Machine-learning estimates, not calculations

4H-SiC, scandium atom occupying a carbon site beside silver at a carbon site; ML-estimated HSE06; binding energy (positive if they attract) (Ag_C(+1) + Sc_C(+1) → Ag_C–Sc_C(+2)) 1.6 eV
zinc-blende CdTe, first-neighbour pair formed by a single As atom replacing Te and P on the Te sublattice; ML-predicted HSE06; binding energy (positive if they attract) (between neutral defects) 0.82 eV
Si2N2O (Cmc21), selenium in place of one nitrogen atom beside lithium substituting for silicon; estimated HSE06; binding energy for E_F pinned at the valence band's top 1.44 eV
m-ZrO2, As_O-P_Zr complex; ML-estimated HSE06; binding energy (positive if they attract) (As_O(+7) + P_Zr(+1) → As_O–P_Zr(+8)) 0.75 eV
m-HfO2, C_O-Cu_Hf pair; ML-predicted HSE06; complex binding energy for total charge +5 3.33 eV
2H-AlN, Be occupying one Al site and one Ba atom in place of a host Al atom side by side; estimated HSE06 (remark: shallow levels aren't counted); distance of the -1/-2 level below the conduction band 3.06 eV
zinc-blende SiGe (F-43m), P on Si's site next to Pd on Ge's site, an ordered alloy; ML-predicted HSE06; binding energy (positive if they attract) (P_Si(+1) + Pd_Ge(-2) → P_Si–Pd_Ge(-1)) 1.07 eV
zinc-blende GaAs, complex of Ca in place of one Ga atom and a Ti atom occupying a Ga site; surrogate HSE06; neutral binding energy 1.08 eV